Machine-learning estimates for known or invented materials (not calculations)

We ran ML-r²SCAN on F48 Ga7 Rh8 Ti1 (R-3) and found that its predicted band gap is 0.26 eV.